Estimated by a model fitted to DFT

surrogate r²SCAN+rVV10 gives R-3m MoB2(10-14) on P63/mmc Ti(10-11) an interfacial work of separation of 5.5 J/m².

surrogate r²SCAN+rVV10 predicts that a P6$_3$/mmc hafnium(10$\bar{1}$0)/Immm LiC(101) stack (remark: this method failed a lab check: work of separation) has an interfacial work of separation of 1.7 J/m².

surrogate r²SCAN+rVV10 gives Fm-3m Co(111) on Fm-3m NiSi2(110) an interfacial work of separation of 3.8 J/m².

surrogate r²SCAN+rVV10 predicts that an I4/mmm Mn$_2$Au(001)/P4$_1$32 Mo$_3$Al$_2$C(110) stack has an interfacial work of separation of 3.9 J/m².